Machine-learning estimates, not calculations

- monoclinic HfO2, Cu interstitial beside an O vacancy: estimated HSE06 (remark: shallow levels aren't counted) E_C − ε(-2/-3) 0.1 eV
- 4H-SiC (P63mc), interstitial Cr next to interstitial F: ML-HSE06 (remark: shallow levels aren't counted) transition level above valence band (0/-1) 2.87 eV